Predictions of a model fitted to DFT for known or invented materials (not simulated directly).

* monoclinic Ba3Zn3CoW3F23 [P21/c, #14]: ML-r2SCAN+U+rVV10 hole eff. mass 27.0 m0